At the ML-r2SCAN level, Y3Si4Al4 [#99] shows a lowest plasmon of 15.6 eV.
According to ML-r2SCAN, Y6Pd5Zn [#31] has a lowest plasmon of 11.7 eV.
At the ML-r2SCAN level, YPtSn [#189] shows a lowest plasmon of 14.4 eV.
At the ML-r2SCAN level, Mg8Pd2Au [#12] shows a lowest plasmon of 10.6 eV.
According to ML-r2SCAN, CaMgIn2Ge2 [#65] has a lowest plasmon of 12.7 eV.
At the ML-r2SCAN level, In2Ga9Sn [#123] shows a lowest plasmon of 13.1 eV.
At the ML-r2SCAN level, HfPd [Cmcm] shows a lowest plasmon of 12.9 eV.
At the ML-r2SCAN level, Zn4Ga4Ge [#139] shows a lowest plasmon of 13.6 eV.
At the ML-r2SCAN level, CrMnP2 [Pmc21] shows a lowest plasmon of 20.6 eV.
At the ML-r2SCAN level, In3Ta2Ni2 [C2/m] shows a lowest plasmon of 14.7 eV.
According to ML-r2SCAN, Y4Ir2Ni5 [#10] has a lowest plasmon of 12.2 eV.
At the ML-r2SCAN level, Nb4GeBCN [Pbcm] shows a lowest plasmon of 21.0 eV.
According to ML-r2SCAN, Mg2IrAl [Fm-3m] has a lowest plasmon of 15.9 eV.
At the ML-r2SCAN level, TiNbNi2Si4 [#99] shows a lowest plasmon of 20.0 eV.
At the ML-r2SCAN level, La8In2Sn [#71] shows a lowest plasmon of 10.9 eV.
At the ML-r2SCAN level, ZrRuZn4 [#63] shows a lowest plasmon of 14.8 eV.